compound	symmetry	case	theory	remark	result
Pnma Sb$_2$S$_3$(100) on top of P4mm BaTiO$_3$(100)	-	-	ML-r²SCAN+rVV10 with HSE06 band edges	-	VBM of the film relative to the substrate 1.68 eV
amorphous Ge51As20Se29	-	-	ML-r²SCAN+rVV10	a learned potential made the glass	density 4.91 g/cm^3
amorphous Si59Y26Al15 oxide	-	-	ML-r²SCAN	a learned potential made the glass	form. energy -3.17 eV/atom
P2$_1$/m ZrS$_3$(001) on top of F-43m AlSb(110)	-	-	ML-r²SCAN+rVV10 with HSE06 band edges	-	VBM of the film relative to the substrate -1.28 eV
Al0.6875Ga0.3125As0.1875Sb0.8125/AlSb on InP(001)	-	-	ML-HSE06 + spin-orbit coupling	this method failed a lab check	CBM of the second layer relative to the first layer -0.14 eV
bismuth zinc vanadium oxide (BiZn$_2$VO$_6$)	No. 2	T/K = 300	ML-r²SCAN	-	k$_L$ (no isotope scattering) 1.76 W/(m K)
YBO$_3$ (yttrium orthoborate)	No. 63	T/K = 300	ML-r²SCAN	-	k$_L$ (no isotope scattering) 8.1 W/(m K)
Pnma TlAgTe(001) on top of I-42d CuInSe$_2$(110)	-	-	ML-r²SCAN+rVV10 with HSE06 band edges	-	VBM of the film relative to the substrate 0.23 eV
TaNiGa intermetallic	No. 216	-	ML-r²SCAN	without LO-TO splitting	top zone-centre optical mode 271 cm^-1
calcium yttrium fluoride (CaY$_2$F$_8$)	No. 2	T/K = 300	ML-r²SCAN	-	k$_L$ (no isotope scattering) 2.49 W/(m K)
Ag$_2$Al$_{16}$Mg$_2$Y$_2$Ca	No. 63	-	ML-r²SCAN	-	plasma frequency 3.83 eV
Fm-3m Cu(100)/R3m InSe(0001)	-	-	ML-r²SCAN+rVV10	this method failed a lab check	work of separation 0.81 J/m^2
amorphous Ga88Y12 oxynitride with 21% N	-	-	an ML model of a learned potential	-	density 4.49 g/cm^3
Ca2Nb2O6F	Fd-3m	-	ML-GGA-PBEsol	-	compression modulus 143 GPa
Zn$_2$Be$_4$Mg$_4$S$_5$O$_5$	No. 2	-	ML-r²SCAN	-	isotopically pure average lattice thermal conductivity at 300 K (r2SCAN, BTE) 7.2 W/(m K)
YInO$_3$–LaScO$_3$ heterointerface grown on BiScO$_3$(001)	-	-	an ML model of a dielectric-dependent hybrid + spin-orbit coupling	this method failed a lab check	CBM of the second layer relative to the first layer 1.22 eV
ZrIr3 on AlAs(110)	-	-	ML-r²SCAN	-	interfacial energy γ 0.70 J/m^2
Gd$_2$GeWO$_8$	No. 82	-	ML-HSE	-	predicted band gap 4.61 eV
melt-quenched amorphous silicon-antimony-tellurium (8 at.% Si, 49 at.% Sb and 43 at.% Te)	-	-	ML-r²SCAN with HSE06's shift	a learned potential made the glass; this method failed a lab check	predicted Tauc gap 0.51 eV
ZrH$_2$Te	No. 160	-	ML-HSE	-	predicted band gap 0.62 eV
ZrRuO4	P-421m	-	ML-r²SCAN	-	predicted band gap 0.19 eV
Ir$_3$Al$_{13}$ intermetallic	No. 161	Al–Ir antisite pair, charge: 0	ML-r²SCAN	-	site-exchange energy for two neighboring atoms 1.75 eV
Au(111)/CaTiO$_3$(100) interface	-	-	ML-r²SCAN+rVV10 with HSE06 band edges	-	Φ$_{Bn}$ 0.73 eV
Fe2Ge	Pnma	(100) surface	ML-r²SCAN	-	work function 4.37 eV